ML-HSE06 hybrid DFT gives InAl11O17 (space group P63/mmc) an electronic permittivity of 3.1. ML-r2SCAN meta-GGA gives Al3SbO7 (space group P-1) an electronic permittivity by r2SCAN of 3.3. ML-r2SCAN meta-GGA predicts that BaCaSi2N4 (space group P4mm) has an electronic permittivity of 4.9. ML-r2SCAN meta-GGA predicts that hexagonal barium zinc oxysulfide (BaZnOS) (space group P63mc, hexagonal) has an electronic permittivity of 4.5.